# Properties predicted by machine learning for possibly hypothetical materials (not first-principles results)

AlAs2InSe4Zn4 (space group C2, monoclinic) by ML-HSE06 → estimated Eg 1.93 eV
Al2Fe4InLuO12 (space group Im-3, cubic) by ML-HSE06 → estimated Eg 3.53 eV
Na2O7V2Zn (space group Immm, orthorhombic) by ML-HSE06 → estimated Eg 4.35 eV
Bi4Fe2O45Sr11Ti13 (space group Cmcm, orthorhombic) by ML-HSE06 → estimated Eg 2.16 eV
AgLiS3Si (space group C2221, orthorhombic) by ML-DD-RSH-CAM with spin-orbit coupling → estimated Eg 4.20 eV
O6Sr2Zn3 (space group Fmmm, orthorhombic) by ML-HSE06 → estimated Eg 1.83 eV
As3Ga3In2Se3 (space group Pmm2, orthorhombic) by an ML model of an optimally tuned hybrid with spin-orbit coupling → estimated Eg 1.30 eV
B4KNaO7 (space group Fdd2, orthorhombic) by ML-HSE06 → estimated Eg 7.21 eV
Ca2ZnAs2 (space group P-6m2) by ML-HSE06 → estimated Eg 1.04 eV
K2S4ZnZr (space group Cm, monoclinic) by ML-HSE06 → estimated Eg 1.76 eV
F3Ni4S4Se (space group R3, rhombohedral) by ML-HSE06 → estimated Eg 0.12 eV
Ge20H24I2O14Rb2 (space group P-1) by ML-HSE06 → estimated Eg 3.47 eV